Neural-network predictions for real and hypothetical materials

With ML-r2SCAN+rVV10, we obtain for CoPtS4 in bilayer form (remark: this method failed a lab check) a work of separation W_sep of 0.683 J/m².
Calculations on Au2Ge in bilayer form with ML-r2SCAN+rVV10 (remark: this method failed a lab check) yield a work of separation W_sep of 0.445 J/m².